Machine-learning estimates, not calculations

Q: What does surrogate HSE06 give for a single Si atom replacing Hf and Mn substituting for Zr side by side in Hf0.5Zr0.5O2 in hafnia's polar orthorhombic form, with Hf and Zr in alternate (001) planes (remark: shallow levels aren't counted)?
A: The (-2/-3) level measured from the valence band maximum is 4.54 eV.

Q: What does estimated HSE06 give for Al on Ge's site next to In on Ge's site in α-Ge?
A: The binding energy (positive if they attract) (Fermi level at the valence band's top) is -0.12 eV.

Task: estimate the ML-predicted HSE06 result for the Re-on-Al substitution with the Li_Al substitutional defect as its nearest neighbour in corundum (Al2O3) (remark: shallow levels aren't counted).
Answer: -1/-2 level below the conduction band minimum 2.46 eV

Task: estimate the ML-HSE06 result for B replacing a Si atom next to a K interstitial in orthorhombic Si2N2O.
Answer: binding energy when E_F lies at the conduction band's bottom -0.29 eV

Task: estimate the ML-HSE06 result for Bi on the Si site next to an O interstitial in 4H-SiC [P63mc].
Answer: binding energy of the +1 complex 0.09 eV

Task: estimate the ML-predicted HSE06 result for a K_i interstitial beside substitutional B on the Zr sublattice in monoclinic ZrO2 [P21/c].
Answer: binding energy (positive if they attract) (Fermi level at the conduction band's bottom) 1.63 eV

Q: What does estimated HSE06 give for a complex of F at an O site and substitutional Te on the O sublattice in monoclinic HfO2 (remark: shallow levels aren't counted)?
A: The +3/+1 level relative to the VBM is 1.79 eV.

Q: What does ML-predicted HSE06 give for the Cr interstitial in the first coordination shell of the Li-on-Zn substitution in crystalline InGaZnO4, with Ga and Zn ordered in rows (remark: shallow levels aren't counted)?
A: The +3/+2 level, VBM-referenced is 0.49 eV.

Q: What does ML-estimated HSE06 give for Al on In's site next to Na on Ga's site in CuAu-I ordered InGaAs2 [P-4m2] (an ordered alloy) (remark: shallow levels aren't counted)?
A: The 0/-1 level relative to the VBM is 0.12 eV.

Task: estimate the surrogate r2SCAN result for interstitially diffusing Zr, q = +4 in BeO [P63mc] (wurtzite).
Answer: kinetic barrier to long-range diffusion 2.92 eV

Q: What does estimated HSE06 give for a substitutional Ge impurity adjacent to a vanadium interstitial in carbon [Fd-3m] (remark: shallow levels aren't counted)?
A: The transition level above valence band (0/-1) is 4.43 eV.

Q: What does ML-HSE06 give for Hf in interstitial configuration carrying total charge 0 in zinc-blende ZnS?
A: The diffusion barrier is 1.26 eV.

Task: estimate the estimated HSE06 result for a Fe atom occupying an In site paired with substitutional N on the P sublattice in zinc-blende InP.
Answer: binding energy evaluated at mid-gap 0.12 eV

Q: What does surrogate HSE06 give for the Ge-on-Ga substitution with the Cu_i defect as its nearest neighbour in β-Ga2O3 [C2/m]?
A: The complex binding energy for total charge 0 is 0.73 eV.

Task: estimate the ML-predicted HSE06 result for a nearest-neighbor pair of substitutional Mg on the Ge sublattice and B on the Si site in zinc-blende SiGe [F-43m] (an ordered alloy).
Answer: binding energy (positive if they attract) (Fermi level at mid-gap) -0.28 eV

Task: estimate the estimated HSE06 result for Na substituting for Y paired with a single F atom replacing O at nearest-neighbour distance in cubic Y2O3 [Ia-3].
Answer: pair binding energy at total charge -1 1.01 eV

Task: estimate the ML-predicted HSE06 result for the S_O-Sn_Ti complex in rutile TiO2.
Answer: defect-pair binding energy for S_O(+4) + Sn_Ti(0) → S_O–Sn_Ti(+4) -0.06 eV

Task: estimate the ML-predicted HSE06 result for a Zn vacancy paired with an extra, interstitial N atom in wurtzite ZnO [P63mc] (remark: shallow levels aren't counted).
Answer: transition level above valence band (+1/0) 0.77 eV

Q: What does ML-predicted HSE06 give for Br occupying one O site with a single Si atom replacing Sn as its nearest neighbour in rutile SnO2?
A: The complex binding energy, Br_O(+1) + Si_Sn(0) → Br_O–Si_Sn(+1) is 0.61 eV.

Task: estimate the ML-HSE06 result for N at an interstitial site and one P atom in place of a host Si atom side by side in α-quartz SiO2 (remark: shallow levels aren't counted).
Answer: ε(+3/+2) referenced to the valence band edge 0.12 eV

Task: estimate the estimated HSE06 result for the Si_Mo-Zn_Mo pair in bulk 2H-MoS2 (remark: shallow levels aren't counted).
Answer: ε(0/-1) referenced to the valence band edge 0.27 eV

Q: What does ML-estimated HSE06 give for the nearest-neighbour pair of substitutional Lu on the Mg site and Sr occupying one Mg site in MgO [Fm-3m] (remark: shallow levels aren't counted)?
A: The +1/0 charge-state transition energy above the VBM is 6.3 eV.

Q: What does surrogate HSE06 give for a Cl atom at an interstitial site paired with a Cu_i interstitial in diamond cubic Si [Fd-3m]?
A: The binding energy (positive if they attract) (Cl_i(+1) + Cu_i(0) → Cl_i–Cu_i(+1)) is 0.51 eV.

Task: estimate the ML-HSE06 result for the V_O-Cr_i pair in quartz-type GeO2 (remark: shallow levels aren't counted).
Answer: +1/0 thermodynamic level (from VBM) 4.23 eV

Q: What does surrogate HSE06 give for F migration by the vacancy mechanism in GaP [F-43m] (zinc-blende, on P's site, paired with a vacancy of P, charge -1)?
A: The diffusion barrier is 2.72 eV.

Task: estimate the estimated HSE06 result for Sr on the Ga sublattice and an extra N atom between lattice sites on neighbouring sites in wurtzite GaN.
Answer: Fermi-level-dependent binding energy at the conduction band's bottom -0.24 eV

Task: estimate the ML-predicted HSE06 result for a complex of strontium replacing a gallium atom and zinc at a gallium site in zinc-blende GaAs.
Answer: fixed-charge binding energy (q = -1) 0.17 eV

Task: estimate the ML-estimated HSE06 result for a complex of an arsenic atom occupying a nitrogen site and a lanthanum atom occupying a boron site in h-BN.
Answer: neutral binding energy 0.54 eV

Task: estimate the ML-predicted HSE06 result for a complex of boron on the copper site and tungsten at a copper site in cuprite (Cu2O).
Answer: binding energy with the Fermi level at the conduction band's bottom 0.13 eV

Q: What does estimated r2SCAN give for the 0 state of Se_Te bound to a nearest-neighbour Te vacancy in CdTe (zinc-blende)?
A: The migration barrier is 1.66 eV.

Q: What does estimated HSE06 give for a nearest-neighbor pair of an extra, interstitial fluorine atom and an extra, interstitial copper atom in C-type Sc2O3?
A: The binding energy evaluated at mid-gap is 0.62 eV.

Q: What does ML-estimated HSE06 give for the 1NN complex of substitutional C on the N site with a single Zr atom replacing Si in β-Si3N4 (remark: shallow levels aren't counted)?
A: The transition level above valence band (-1/-2) is 5.24 eV.